Machine-learning estimates, not calculations

formula & space group & system & method & result \\
\hline
bixbyite In$_{2}$O$_{3}$ & - & Lu substituting for In adjacent to F at an interstitial site ($\mathrm{Lu_{In}}$–$\mathrm{F_{i}}$) & ML-predicted hybrid DFT (HSE06) & binding energy (positive if they attract) (Fermi level at mid-gap) 0.43 eV \\
o-HfO$_{2}$ & Pca2$_{1}$ & Mo substituting for Hf adjacent to Sc substituting for Hf ($\mathrm{Mo_{Hf}}$–$\mathrm{Sc_{Hf}}$) & ML-estimated hybrid DFT (HSE06) & binding energy (positive if they attract) (between neutral defects) 2.74 eV \\